Estimated by a model fitted to DFT

According to ML-predicted DFT-HSE06, the Zr_Al–Ga_O pair in rhombohedral LaAlO3 (R-3c) has an association energy (Ga_O[-] + Zr_Al[+] -> (Ga_O-Zr_Al)[0], > 0 is attractive) of 0.53 eV.
At the ML-DFT-HSE06 level, La on Y's site next to interstitial O in cubic Y2O3 (Ia-3) shows an association energy (Fermi level at the conduction band minimum, > 0 is attractive) of 0.08 eV.